Surrogate-model predictions

surrogate HSE06 predicts that the complex formed by fluorine incorporated on the oxygen sublattice and lanthanum incorporated on the hafnium sublattice (F_{O}–La_{Hf}) in monoclinic hafnium oxide (P2_1/c, No. 14) has an Eb (isolated defects minus complex) for Fermi level at the host's own trapped hole's level of 0.08 eV.